Predictions of a model fitted to DFT:

| formula | symmetry | functional | result |
|---|---|---|---|
| CaScNi10 | Pmmm | ML-r²SCAN | plasma energy ħω_p 4.22 eV |
| W3AlSi | P4/nmm | ML-r²SCAN | unscreened plasma frequency ωp from the r²SCAN functional 4.07 eV |
| La2PdGe | P4/mmm, tetragonal | ML-r²SCAN | plasma energy ħω_p 3.60 eV |
| LaZn2Ge | Cmcm, orthorhombic | ML-r²SCAN | plasma energy ħω_p 3.37 eV |
| Y3V4Ni2 | Fddd, orthorhombic | ML-r²SCAN | plasma energy ħω_p 1.77 eV |
| Pd2IrSe6 | P-31m, trigonal | ML-r2SCAN+rVV10 | plasma energy ħω_p 3.35 eV |
| Ag3SbTe4 | C2/m, monoclinic | ML-r²SCAN | plasma energy ħω_p 3.70 eV |
| Ca9Ir2PbAu3 | P3m1 | ML-r²SCAN | plasma energy ħω_p 2.00 eV |
| Sr2Ca3Pt2Au2 | P21/c | ML-r²SCAN | plasma energy ħω_p 2.42 eV |
| Sc2CdAu4Si3 | P-4m2, tetragonal | ML-r²SCAN | plasma energy ħω_p 4.07 eV |
| Sc2TaMn3 | C2/m, monoclinic | ML-r²SCAN | plasma energy ħω_p 2.02 eV |
| CrPtLa | P31m | ML-r²SCAN | plasma energy ħω_p 2.27 eV |